Sr2Cu2Ag [Immm]; ML-DFT-r2SCAN; bulk modulus 42.2 GPa
LiLa2ErO(102) slab [P4/mmm]; ML-DFT-r2SCAN; surface energy 0.88 J/m²
Cd4SbP3 [Pc]; ML-DFT-r2SCAN; mean lattice thermal conductivity with one isotope of each element at 300 K by the Boltzmann equation in r2SCAN 0.93 W/(m K)
Mo [Pm-3n], isolated Ca solute atom; ML-DFT-r2SCAN; heat of solution from its element 3.08 eV
amorphous silicon-tellurium-selenium (47 at.% Si, 16 at.% Te and 37 at.% Se); ML-r2SCAN+rVV10 (remark: a learned potential made the glass); formation energy -0.17 eV/atom
CaGeSe2 [Pmn21]; ML-r2SCAN+rVV10; electron effective mass 0.29 electron masses
NbCrMn(031) slab [Amm2]; ML-DFT-r2SCAN; adsorption energy of H by r2SCAN -1.05 eV
AuGa contact to AlAs (001); ML-r2SCAN with HSE06 band edges (remark: this method failed a lab check); electron barrier 1.02 eV
ordered Mg0.5Cd0.5S [P-4m2], point defect Cd_S; ML-DD-RSH-CAM (remark: further charges may be stable); transition level above valence band (+1/0) 2.99 eV
Cs2TlVOF5 [I4mm]; ML-r2SCAN+U (remark: without LO-TO splitting); highest zone-center phonon 843 cm⁻¹
RuB2(10-11) slab [R-3m]; ML-DFT-r2SCAN; work function 5.32 eV
CuZn2Y3O8 [R-3m]; ML-DFT-r2SCAN; formation energy -2.55 eV per atom
Cs6K20Rb4O5 [R3m]; ML-HSEsol; estimated band gap 0.00 eV
FrAs2S4 [P-1]; ML-r2SCAN+rVV10; electron effective mass 0.73 electron masses
Ni3Al on amorphous HfO2 with 2 O/nm² between them; ML-DFT-r2SCAN (remark: a learned potential made the glass); unrelaxed work of separation 2.70 J/m²
Ni3P (110) [I-4] covered by Sn (110) [I4_1/amd]; ML-r2SCAN+rVV10 (remark: this method failed a lab check); work of separation 1.91 J/m²
MgCo3O(AsO4)3 [P-1]; ML-r2SCAN+U; hole mass 7.1 m_e
a-Si-Ta-Al-O (cation ratio Si:Ta:Al = 51:34:15); ML-DFT-r2SCAN (remark: a learned potential made the glass); estimated gap with tail states 3.81 eV
Al0.375Ga0.625As0.8125P0.1875/GaAs heterojunction on a (001) GaAs substrate; ML-HSE06+SOC (remark: this method failed a lab check); electron barrier from the first layer into the second -0.32 eV
Na4Al5Te2As3Se3 [P42/mmc]; ML-DFT-HSE06; estimated band gap 1.96 eV
VRuIrSi [Pmmm]; ML-DFT-r2SCAN; estimated band gap 0.00 eV
ordered Hf0.75Zr0.25O2 [P-1], point defect N_O; ML-r2SCAN with HSE06 band edges (remark: further charges may be stable); transition level above valence band (0/-1) 1.77 eV
Lu2Si2O7 [Fd-3m]; ML-DFT-HSE06 (remark: without LO-TO splitting); highest zone-center phonon 855 cm⁻¹
film of Zn (0001) on NbSi2 (11−21); ML-r2SCAN+rVV10 (remark: this method failed a lab check); work of separation 2.01 J/m²
BaCr2S4 [Pba2]; ML-r2SCAN+rVV10; bulk modulus 65 GPa
Mg2Pd9Au [P4/mmm]; ML-DFT-r2SCAN; plasma frequency 4.84 eV
film of CuZn (110) on MgF2 (101); ML-r2SCAN+rVV10 with HSE06 band edges; electron barrier 3.25 eV
V2Ga5 contact to Ge (110); ML-DFT-r2SCAN; interface energy 1.01 J/m²
BaTiO3 (010) [Amm2] covered by MgCO3 (10-14) [R-3c]; ML-r2SCAN+rVV10 (remark: this method failed a lab check); work of separation 1.04 J/m²
Ga0.5In0.5Sb/In0.0625Ga0.9375P0.25Sb0.75 heterojunction on a (001) In0.75Al0.25As substrate; ML-HSE06+SOC (remark: this method failed a lab check); electron barrier from the first layer into the second -0.05 eV
Ru2B3 (10-12) [P6_3/mmc]/AlN (0001)B [P6_3mc], fit 2; ML-r2SCAN+rVV10 with HSE06 band edges (remark: this method failed a lab check); electron barrier 2.39 eV
CaPt2GaAs [P4/nmm]; ML-DFT-r2SCAN; estimated band gap 0.00 eV